Surrogate-model predictions

## hafnium dioxide (space group Pca2₁), complex formed by a N-for-O substitution and an interstitial vanadium atom
ML-predicted HSE06 results
remark: shallow levels aren't counted
trap depth Ec − Et (+6/+4): 4.99 eV

## fluorite CaF2, Zn_Ca substitution paired with a vacant Ca site
surrogate HSE06 results
remark: shallow levels aren't counted
charge transition level (-1/-2) below the conduction band minimum: 7.26 eV

## cubic Sc2O3, Cl at an O site next to a Mn interstitial
surrogate HSE06 results
remark: shallow levels aren't counted
depth of the +5/+4 level below the CBM: 4.97 eV

## rutile TiO2, nearest-neighbour pair of a single N interstitial and the F-on-O substitution
surrogate HSE06 results
remark: shallow levels aren't counted
+5/+4 transition level relative to the CBM (downward): 3.05 eV